Approximate values from a learned model for possibly hypothetical materials (not calculations)

* BaZnGe$_2$TeS$_4$ (Ama2): ML-r2SCAN+rVV10 (remark: without LO-TO splitting) top optical phonon 388 cm-1
* Gd$_3$Ga$_5$SiO$_{14}$ (P4mm): ML-DFT (r2SCAN) (remark: without LO-TO splitting) top optical phonon 964 cm-1
* La$_2$Al$_4$Ge$_3$O$_{15}$ (P2$_1$/c): ML-hybrid DFT (HSE06) (remark: without LO-TO splitting) top optical phonon 970 cm-1
* Bi$_2$PdHfSe$_6$ (P$\bar{3}$m1): ML-r2SCAN+rVV10 (remark: without LO-TO splitting) top optical phonon 224 cm-1
* Cs$_2$Ge$_2$Se$_5$ (C2/c): ML-r2SCAN+rVV10 (remark: without LO-TO splitting) top optical phonon 323 cm-1
* K2Pb3(SeO3)3F2 (P63/mmc): ML-r2SCAN+rVV10 (remark: without LO-TO splitting) top optical phonon 845 cm-1
* CaV$_2$F$_{10}$ (P$\bar{1}$): ML-r2SCAN+U (remark: without LO-TO splitting) top optical phonon 727 cm-1
* C$_{12}$H$_{17}$PS$_3$ (P2$_1$): ML-r2SCAN+rVV10 (remark: without LO-TO splitting) top optical phonon 3127 cm-1
* Zr$_8$WMo$_{15}$O$_{64}$ (Cm): ML-r2SCAN+U (remark: without LO-TO splitting) top optical phonon 1037 cm-1
* LuMgPd$_2$ (P1): ML-DFT (r2SCAN) (remark: without LO-TO splitting) top optical phonon 234 cm-1
* GaNbI$_8$ (C2/m): ML-r2SCAN+U+rVV10 (remark: without LO-TO splitting) top optical phonon 253 cm-1
* Ca2Fe3AgGe2O11 (P-421m): ML-r2SCAN+U (remark: without LO-TO splitting) top optical phonon 828 cm-1
* NaAg7Cr8Hf8S32 (Fmm2): ML-r2SCANh (remark: without LO-TO splitting) top optical phonon 397 cm-1
* CaHgGe2O6 (Cmcm): ML-r2SCANh (remark: without LO-TO splitting) top optical phonon 866 cm-1
* Li2Al(OH)4Cl (Pc): ML-DFT (r2SCAN) (remark: without LO-TO splitting) top optical phonon 3669 cm-1
* Zn$_3$Pd$_{20}$P$_6$ (Fm$\bar{3}$m): ML-DFT (r2SCAN) (remark: without LO-TO splitting) top optical phonon 378 cm-1
* 1:2 ordered perovskite Ca$_3$MgNb$_2$O$_9$: ML-DFT (r2SCAN) (remark: without LO-TO splitting) top optical phonon 821 cm-1
* Rb$_2$NaAlP$_2$ (Ibam): ML-r2SCAN+rVV10 (remark: without LO-TO splitting) top optical phonon 371 cm-1
* Co$_2$TaSn (P4$_1$): ML-DFT (r2SCAN) (remark: without LO-TO splitting) top optical phonon 248 cm-1
* Ca(NH$_3$)$_2$(AlH$_4$)$_2$ (Pbcn): ML-r2SCAN+rVV10 (remark: without LO-TO splitting) top optical phonon 3433 cm-1
* Al2InGa3As3P3 (R3m): ML-HSEsol (remark: without LO-TO splitting) top optical phonon 421 cm-1
* YInS3 (R3m): ML-r2SCAN+rVV10 (remark: without LO-TO splitting) top optical phonon 338 cm-1
* Ag$_2$ZnSnS$_4$ (silver zinc tin sulfide) (I$\bar{4}$2m): ML-hybrid DFT (HSE06) (remark: without LO-TO splitting) top optical phonon 356 cm-1
* SnW$_7$Se$_8$S$_8$ (Pnma): ML-HSEsol (remark: without LO-TO splitting) top optical phonon 438 cm-1